This document contains no calculations or measurements, only machine-learned estimates of what each named method would give. Some random noise has been added.

The predicted interstitial-to-cluster binding energy for a single Nb interstitial bound to a cluster of three Mg substituted next to a vacancy in silicon-I (remark: all defects neutral), using surrogate HSE06, is about 1.8 eV.
For substitutional Br on the Ge site adjacent to substitutional Bi on the Ge site (BrGe–BiGe) in zinc-blende SiGe (long-range-ordered alloy), surrogate HSE06 gives the binding energy (positive if they attract) (between neutral defects) as 0.9 eV.
According to surrogate HSE06, the cluster binding energy (isolated neutral vacancy and dopants minus the neutral cluster) for a dopant-vacancy complex of composition SBe2V in α-Ge equals about 3.7 eV.
Using surrogate HSE06, we find that the pair binding energy (neutral defects, positive if bound) for a vacancy of Si next to Fe on Si's site in zinc-blende SiGe (F-43m, an ordered alloy) is 1.2 eV.
This section concerns a nearest-neighbor C_i–Ru_Si pair in diamond cubic elemental silicon (Fd-3m), whose association energy for neutral defects (positive = bound) in surrogate HSE06 is about 1.6 eV.
For the Au_{i}–Cu_{i} complex in silicon, the pairing energy for neutral pair from neutral constituents (energy released on pairing) at the surrogate HSE06 level of theory is 0.4 eV.
Applied to a pair made of substitutional fluorine and substitutional niobium in Si, surrogate HSE06 gives the pairing energy (isolated defects minus complex) for neutral defects as 2.77 eV.
The surrogate HSE06 binding energy of the added interstitial for the F interstitial trapped by the Sb4V complex in diamond cubic Si (Fd-3m) (remark: all defects neutral) is about 0.1 eV.
The surrogate HSE06 data give the binding energy of the complex for neutral defects (isolated defects minus complex) for a Na substitutional on Si next to interstitial B in zinc-blende Si0.5Ge0.5 (No. 216, long-range-ordered alloy) as 3.8 eV.
With exchange and correlation described by surrogate HSE06, the binding energy (positive if they attract) (between neutral defects) for a Co–Ag defect pair (Co_Ge–Ag_i) in Ge is 1.58 eV.
We consider diamond cubic elemental silicon containing an extra Pd atom between lattice sites attached to the vacancy-dopant cluster Te3V, for which the surrogate HSE06 capture energy (drop in energy on adding one neutral interstitial to the neutral cluster) is 1.62 eV.
For the association energy (isolated defects minus complex) for neutral pair from neutral constituents of Ni on Si's site next to interstitial vanadium in zinc-blende SiGe (F-43m, an ordered alloy), surrogate HSE06 yields 2.3 eV.
We consider the complex formed when one Ta atom in an interstitial position joins the vacancy-dopant cluster As2V in Ge, for which the surrogate HSE06 sequential binding energy (energy with which the preformed neutral cluster holds one further neutral interstitial) is 3.1 eV.
Method: surrogate HSE06; property: association energy (> 0 is attractive) for neutral pair from neutral constituents; structure: the aluminum-zinc pair (Al_Si–Zn_i) in zincblende Si0.5Ge0.5 (F-43m, compositionally ordered alloy); value: 1.7 eV.
The pairing energy for neutral defects (energy cost of separating the pair) obtained with surrogate HSE06 for the (Ag_Si–Pt_i) defect complex in Si is 1.70 eV.
Going by surrogate HSE06, the Eb (neutral defects, positive means attraction) for the (Ni_i + Al_i) complex in zinc-blende Si0.5Ge0.5 (F-43m, #216, an ordered alloy) should be 0.87 eV.
If you need the pairing energy for neutral pair from neutral constituents (energy cost of separating the pair) for a complex of a substitutional Ag impurity and vanadium in an interstitial position in Ge, surrogate HSE06 gives 1.7 eV.
